Approximate values: calculated results with some random noise added.

What does approximate r2SCAN (VASP, on a learned potential's structure, coarse mesh) give for the segregation energy per defect of a Σ13(510) Mo grain boundary with B at interstitial site 1? about -3.69 eV.
System: a Ru (101̄2) grain boundary with C at interstitial site 3 and substitutional S at the tight site; functional: approximate r2SCAN (Ansatz, on a learned potential's structure, mesh ang: 32); segregation energy per defect: -1.14 eV.
For a Σ27(115) Cu GB with O_i in cavity 1, approximate r2SCAN (Ansatz, on a learned potential's structure, grain ang: 14, mesh ang: 32, relaxed ang: 10) gives the segregation energy per defect as about -0.5 eV.
Property: segregation energy per defect; system: a Σ11(113) grain boundary in Ir with H in hole 1 and H in hole 2 and Si for its tight atom; approximate r²SCAN value: -0.59 eV.
[approximate r²SCAN] The segregation energy per defect for a Σ5(310) Mo GB with S_Mo at the loose site in a cell enlarged by a factor of 3 is about -1.79 eV.
The segregation energy per defect obtained with approximate LDA (Quantum ESPRESSO, on a learned potential's structure) for the Cu Σ9(221) GB with S substituted at the compressed site is -0.51 eV.
[approximate r2SCAN (Ansatz, relaxing)] The segregation energy per defect for the Ru(101̄1) GB with S_Ru at the expanded site is -0.6 eV.
The table lists the approximate r²SCAN segregation energy per defect for the Σ7(123) tungsten bicrystal interface with oxygen incorporated interstitially at site 1 as -2.89 eV.
For the segregation energy per defect of a (101̄3) GB in Ru (configuration 2, 2× supercell) with one vacancy at the open site and one at the compressed site, approximate r2SCAN (Ansatz, relaxing) yields about -0.49 eV.
If approximate r²SCAN is used for the Σ19(331) Cu GB (variant 2) with C_i at site 1, the resulting segregation energy per defect is -0.6 eV.
As for a Σ3 twist (110) grain boundary in Mo with S for its tight atom, the segregation energy per defect with approximate r2SCAN (Ansatz, on a learned potential's structure, coarse mesh) comes out at about -1.20 eV.
